Estimated by a model fitted to DFT

Formula & Space group & System & Functional & Result \\
\hline
polar orthorhombic HfO2 & Pca21, No. 29 & Fe interstitial neighboring a Sc dopant on a Hf site (Fe(i)–Sc(Hf)) & ML-predicted HSE06 hybrid DFT & binding energy (positive if they attract) (between neutral defects) 3.37 eV \\
HfO4Zr & Pc, No. 7 & Sc dopant on a Zr site neighboring a Ca dopant on a Zr site (Sc(Zr)–Ca(Zr)), chemically ordered alloy & ML-predicted HSE06 hybrid DFT & binding energy (positive if they attract) (Fermi level at the conduction band's bottom) -0.28 eV \\